Surrogate-model predictions for possibly hypothetical materials (not first-principles results)

crystal, symmetry, method, result
Cs3LiCo2Br8, P-3m1, ML-r²SCAN+U+rVV10, effective mass of holes 6.9 m₀
NbO(PO4), Pnma, ML-r2SCAN meta-GGA, effective mass of holes 2.57 m₀
Ba3WO6, I41/a, ML-r²SCAN+U, effective mass of holes 5.6 m₀
MnInPO4, Pna21, ML-r2SCAN meta-GGA, effective mass of holes 4.4 m₀
C12H21NO, P21, ML-r²SCAN+rVV10, effective mass of holes 12.0 m₀
NaCu2(SeO4)2(OH)2, C2/m, ML-r2SCAN meta-GGA, effective mass of holes 4.9 m₀
TlIO3, R3m, ML-r2SCAN meta-GGA, effective mass of holes 1.37 m₀
Ag2GeTe2S, Cmc21, "ML-r²SCAN+rVV10, averaged at 300 K", ⟨mh*⟩ 0.73 m₀
Rb3H3As2O8, P1, ML-r2SCAN meta-GGA, effective mass of holes 22.6 m₀
C8H7NdO9, P-1, ML-r²SCAN+rVV10, effective mass of holes 7.4 m₀
AgSn2Cl5, C2/c, ML-r²SCAN+rVV10, effective mass of holes 1.57 m₀
Ca2PaTaClO6F, P1, ML-r2SCAN meta-GGA, effective mass of holes 3.16 m₀
N16H13BrO4, P-1, ML-r²SCAN+rVV10, effective mass of holes 12.3 m₀
P8H8ClN3O5Ru, P-1, ML-r²SCAN+rVV10, effective mass of holes 9.9 m₀
GdHClF, R-3m, ML-r²SCAN+rVV10, effective mass of holes 2.65 m₀
Cs2TcBr2F4, C2/m, ML-r²SCAN+rVV10, effective mass of holes 16.3 m₀
C9H10BrNO4S, P-1, ML-r²SCAN+rVV10, effective mass of holes 8.1 m₀
CdGaPS, P3m1, ML-r2SCAN meta-GGA, effective mass of holes 0.62 m₀
K2Fe2Ag4PdSeBr14, C2/c, ML-r²SCAN+rVV10, effective mass of holes 2.02 m₀
SrFeOP, Cmc21, ML-r2SCAN meta-GGA, effective mass of holes 1.78 m₀
CeCdO2Se, P4mm, ML-r2SCAN meta-GGA, effective mass of holes 1.12 m₀
PtI2Br2, Pc, ML-r²SCAN+rVV10, effective mass of holes 1.77 m₀
K2IrSeF5, P21, ML-r²SCAN+rVV10, effective mass of holes 15.3 m₀
Rb2PaCl7, Pm, ML-r²SCAN+rVV10, effective mass of holes 4.7 m₀